Neural-network predictions for possibly hypothetical materials.

NiNaO3 [R-3] was studied in ML-r²SCAN, where its static permittivity equals 10.
the Mg2SrSi(001) surface [P4/nmm] was studied in ML-r²SCAN, where its adsorption energy of C by r2SCAN equals 3.3 eV.
Al0.25In0.75Sb0.125P0.875/In0.125Al0.875As on GaP(001) was studied in ML-HSE06 + SOC (remark: this method failed a lab check), where its electron barrier from the first layer into the second equals 0.0 eV.
Mn replacing Y in Mo2YSbO9 [C2/c] was studied in ML-HSE06 (remark: further charges may be stable), where its transition level above valence band (+1/0) equals 0.7 eV.
Co6MgSi6 [Cmcm] was studied in ML-r²SCAN, where its energy of formation equals -0.4 eV per atom.
a Ba2PCl(0001)/InP(111)B heterostructure was studied in ML-r2SCAN+rVV10 with HSE06 band edges, where its valence offset (film less substrate) equals 0.6 eV.
Ba0.5Pb0.5Sn0.75Ti0.25O3/KTaO3, (001) orientation, at the in-plane lattice constant of SrTiO3 was studied in an ML model of a dielectric-dependent hybrid + SOC (remark: this method failed a lab check), where its electron barrier from the first layer into the second equals -0.8 eV.
the TiSbS2(0001) surface [R-3m] was studied in ML-r2SCAN+rVV10, where its work function equals 4.7 eV.
Within ML-r²SCAN, the PtO2(10-14) surface [R-3m] is found to have an ionization potential of 6.5 eV.
the Cd2Ag3Ba3(001) surface [I4/mcm] was studied in ML-RPBE, where its adsorption energy of C by RPBE equals 3.5 eV.
Bi15In [P-6m2] was studied in ML-r²SCAN, where its shear modulus equals 12 GPa.
Ni4Ca3Si2 [C2/m] was studied in ML-r²SCAN, where its shear modulus equals 34 GPa.